Surrogate-model predictions

Compound & Space group & Case & Functional & Remark & Result \\
\hline
zinc-blende boron arsenide & - & Fe–Co defect pair (Feᵢ–Coᵢ) & ML-DFT-HSE06 & - & binding energy (energy released on pairing) for neutral pair from neutral constituents 0.47 eV \\
carbon (C) & Fd3̄m & Ti–Mg defect pair (Ti_C–Mg_C) & ML-DFT-HSE06 & shallow levels aren't counted & ε(−1/−2) − E_v 5.02 eV \\
ZrO2 & P21/c & N migration by the interstitial mechanism, monoclinic, charge -1 & estimated DFT-HSE06 & - & migration barrier 2.01 eV \\
IGZO (InGaZnO₄) & P2/m & Sr–Li defect pair (Sr_Zn–Li_Zn), an ordered alloy & ML-estimated DFT-HSE06 & shallow levels aren't counted & ε(+1/0) − E_v 0.45 eV \\
MgO & Fm-3m & Fe on Mg's site next to interstitial H & estimated DFT-HSE06 & - & binding energy (energy released on pairing) for neutral pair from neutral constituents 1.32 eV \\
wurtzite beryllium oxide & P6₃mc & Ge diffusing interstitially, doubly positive & estimated DFT-r2SCAN & - & migration barrier 1.38 eV \\
wurtzite ZnO & P63mc & Ag on Zn's site next to interstitial C & ML-predicted DFT-HSE06 & - & binding energy (energy released on pairing) for neutral pair from neutral constituents 1.88 eV \\
diamond cubic silicon & Fd3̄m & Cu–Pd defect pair (Cuᵢ–Pd_Si) & ML-predicted DFT-HSE06 & - & binding energy (energy released on pairing) for (Pd_Si–Cuᵢ)⁻¹ formed from Pd_Si⁻¹ + Cuᵢ⁰ 1.05 eV \\